Surrogate-model predictions

ML-predicted HSE06 run on rhombohedral LaAlO3, Nb on Al's site next to Sb on La's site (remark: shallow levels aren't counted) finished: energy of the +1/0 transition above the valence band top = 4.21 eV
surrogate HSE06 run on bulk hexagonal BN, complex of Mg on the B sublattice and one Sc atom in place of a host B atom at nearest-neighbour separation (remark: shallow levels aren't counted) finished: +1/0 level, VBM-referenced = 1.4 eV
surrogate HSE06 run on HfO2 (Pca21), N on the O sublattice adjacent to the Hf monovacancy (remark: shallow levels aren't counted) finished: transition level above valence band (0/-1) = 2.5 eV
surrogate HSE06 run on alpha-quartz SiO2 (P3221), Ca on Si's site next to Cd on Si's site (remark: shallow levels aren't counted) finished: transition level above valence band (-2/-3) = 4.51 eV
ML-estimated DFT-HSE06 run on diamond-cubic germanium, As on a lattice site paired with interstitial vanadium (remark: shallow levels aren't counted) finished: (2+/+) defect level above the top of the valence band = 0.3 eV
surrogate HSE06 run on 2H-MoS2 (P63/mmc), Mn_i defect with Al substituting for Mo as its nearest neighbour (remark: shallow levels aren't counted) finished: location of ε(0/-1) above the valence band edge = 0.65 eV
estimated HSE06 run on wurtzite AlN (P63mc), complex of a Ga_Al substitution and a Mn interstitial (remark: shallow levels aren't counted) finished: energy of the 0/-1 transition above the valence band top = 5.42 eV
ML-estimated HSE06 run on Hf0.5Zr0.5O2 in hafnia's polar orthorhombic form, with Hf and Zr in alternate (001) planes, Cu on Hf's site next to Ga on Zr's site (remark: shallow levels aren't counted) finished: location of ε(-1/-2) above the valence band edge = 1.34 eV